Estimated by a model fitted to DFT

Compound & Theory & Remark & Work of separation [J m-2] \\
\hline
Ca(111) bonded to Ti-terminated aluminium diboride-structured TiB$_2$(0001) & estimated r2SCAN+rVV10 & this method has passed no lab check, and failed one on pairs that react & 2.21 \\
Pnnm NiSb2(101) on P-31m Ta2N(0001) & estimated r2SCAN+rVV10 & - & 3.16 \\